orthorhombic ScAlN₂(100) [wurtzite (11-20)]/cubic GeTe(110) interface; ML-r²SCAN+rVV10 with HSE06 band edges; valence offset (film less substrate) -2.23 eV
hexagonal InGaO₃(0001)/monoclinic V₂O₅(001) interface; ML-r²SCAN+rVV10 with HSE06 band edges; valence offset (film less substrate) 1.43 eV
cubic BaO(100)/tetragonal SrMoO₄(101) interface; ML-r²SCAN+rVV10 with HSE06 band edges; valence offset (film less substrate) 2.42 eV
P-4m2 InGaAs2(100) [zincblende (110)] on Cmc21 Bi2GeO5(100), fit 2; ML-r²SCAN+rVV10 with HSE06 band edges; valence offset (film less substrate) 2.67 eV
cubic PbS(100)/hexagonal ZnO(112̄0) interface; ML-r²SCAN+rVV10 with HSE06 band edges; valence offset (film less substrate) 1.94 eV
Fm-3m LiBr(110) on F-43m ScNiBi(110); ML-r²SCAN+rVV10 with HSE06 band edges; valence offset (film less substrate) -4.54 eV
hexagonal BN(0001)/rhombohedral Al₂O₃(011̄2) interface; ML-r²SCAN+rVV10 with HSE06 band edges; valence offset (film less substrate) 1.24 eV
hexagonal CdSe(0001)B/trigonal Mg₄Nb₂O₉(0001) interface, coincidence cell 2; ML-r²SCAN+rVV10 with HSE06 band edges; valence offset (film less substrate) 1.88 eV